# Properties predicted by machine learning for known or invented materials

Calculations on KCa2Mn2BiO8 (P21/m) with ML-r2SCAN, quasi-harmonic to first order yield a r2SCAN-calculated average linear thermal expansivity at room temperature of 10.9 ×10⁻⁶ K⁻¹. Calculations on ordered Sr₀.₅Ca₀.₅PbO₃ (Pmm2) with ML-r2SCAN, quasi-harmonic to first order yield a r2SCAN-calculated average linear thermal expansivity at room temperature of 10.1 ×10⁻⁶ K⁻¹.